Please note that all values here are machine-learned estimates of the indicated method's results, not actual calculations or measurements. Some random noise has been added.

Using estimated r2SCAN+rVV10, we find that the relaxed separation energy per unit area for the Ag(111)/TiSi-ended Mn5Si3-type Ti5Si3(10-11) stack with B at an areal density of 9.8 nm^-2 between the layers (remark: this method has passed no lab check, and failed one on pairs that react) is 1.8 J/m².
For an interface holding a sheet density of 6.8e14 Si atoms per cm² between Ni(001) and baddeleyite-type ZrO2(-111) (remark: not checked against measurements), estimated r2SCAN gives the relaxed work of separation (cost per unit area of detaching the film, with the impurity on the more favourable face) as 1.24 J/m2.
The estimated r2SCAN+rVV10 data give the separation energy per unit area (after relaxation, impurity kept on the side that minimizes the energy) for NiAl(110) on WB(112) (α-MoB structure) with 0.15 ML of Zr trapped beneath the film (remark: this method has passed no lab check, and failed one on pairs that react) as 2.4 J/m².
The value we adopt for the estimated HSE06 pair dissociation energy (energy needed to split the neutral pair into isolated neutral defects) of W at an interstitial site and substitutional Pd on the Ge site on neighbouring sites in Ge (Fd-3m) is 2.1 eV.
System: a single B atom replacing Si at the V3Pd/Si(111) interface (remark: an idealized interface); functional: estimated r2SCAN; segregation energy (minimum dopant energy over interface sites minus its energy within the semiconductor): -0.48 eV.
The table lists the estimated r2SCAN+rVV10 film-substrate work of separation (including relaxation, with the impurity remaining on the surface where it is more stable) for NaCl(001) (rock salt structure) coated with Sb(0001), with Cl at 1.57 monolayer coverage at the boundary (remark: this method failed a lab check: a work of adhesion's change between two substrates) as about 0.4 J/m².
Modelling an overlayer of Ir(111) on spinel-type ZnAl2O4(001) with Cl at 1/3 monolayer coverage at the buried interface (remark: this method failed a lab check: a work of adhesion's change between two substrates) with estimated r2SCAN+rVV10, one finds that the relaxed film-substrate work of separation is 0.2 J/m2.
The estimated r2SCAN value of the segregation energy (best interface site versus semiconductor bulk, negative values favour pile-up) for the Sb_Ge substitutional defect at the junction of Tl and Ge(110) (remark: an idealized interface) is -1.2 eV.
Next is S occupying one Ge site and the Sr_Si substitutional defect on neighbouring sites in SiGe, ordered as zinc blende (the real alloy is random), where estimated HSE06 puts the pair binding energy (energy of the isolated neutral defects minus that of the neutral pair) at about 3.3 eV.
Based on estimated HSE06, the pair stabilization energy (energy saved by combining two neutral defects into a neutral complex) for a complex of one Cr atom in an interstitial position and one P atom in place of a host Si atom at nearest-neighbour separation in Si is estimated at 0.5 eV.
Within the estimated r2SCAN approximation, the relaxed work of separation for the In(101)/NaF(001) (rock salt structure) boundary decorated with S at 9.6 atoms per nm² (remark: not checked against measurements) takes the value 0.1 J/m².
For the nearest-neighbour pair of one Ti atom in an interstitial position and the Sc-on-Hf substitution in monoclinic HfO2, we find the estimated HSE06 pair binding strength (energy by which the neutral pair lies below its separate neutral constituents) to be 5.4 eV.
Estimated HSE06 puts the binding energy (energy released when two neutral defects form a neutral pair) for an extra Fe atom between lattice sites next to substitutional As on the Sn site in SnO2 at about 1.28 eV.
Method: estimated r2SCAN; property: best-site segregation energy; structure: Al occupying one Si site at the Si(110) face beneath a layer of ErSb (rock salt) (remark: an idealized interface); value: -1.1 eV.
